AgMg(110) on ZnO(10−10) (wurtzite structure); ML-r2SCAN+rVV10; equilibrium interface separation d_eq: 1.97 angstrom
NiAl(110) on ZrSiO4(101) (zircon structure); ML-r2SCAN+rVV10; equilibrium interface separation d_eq: 2.21 angstrom
Pb(111) on top of VSi-terminated V3Si(001) (A15 type); ML-r2SCAN+rVV10; equilibrium interface separation d_eq: 2.12 angstrom
Cu(111) on top of ZrSi(210) (FeB type); ML-r2SCAN+rVV10; equilibrium interface separation d_eq: 1.81 angstrom
Pt(111) on MoO2(010) (tugarinovite structure); ML-r2SCAN+rVV10; equilibrium interface separation d_eq: 1.93 angstrom
Ru(0001) on PdSi(111) (MnP structure); ML-r2SCAN+rVV10; equilibrium interface separation d_eq: 1.82 angstrom
Sr(111) on La2SiO5(100) (X1 oxyorthosilicate structure); ML-r2SCAN+rVV10; equilibrium interface separation d_eq: 2.26 angstrom
K(110) on YAlO3(100) (orthorhombic perovskite structure); ML-r2SCAN+rVV10; equilibrium interface separation d_eq: 2.24 angstrom
Cu3Au(111) on WO3(−101) (monoclinic tungsten trioxide structure); ML-r2SCAN+rVV10; equilibrium interface separation d_eq: 1.64 angstrom
Pb(001) on top of Sc2Si2O7(110) (thortveitite type); ML-r2SCAN+rVV10; equilibrium interface separation d_eq: 2.79 angstrom
Tl(0001) on LaOCl(001) (matlockite structure); ML-r2SCAN+rVV10; equilibrium interface separation d_eq: 3.32 angstrom
Rh(001) on top of NiGe(210) (MnP type); ML-r2SCAN+rVV10; equilibrium interface separation d_eq: 1.54 angstrom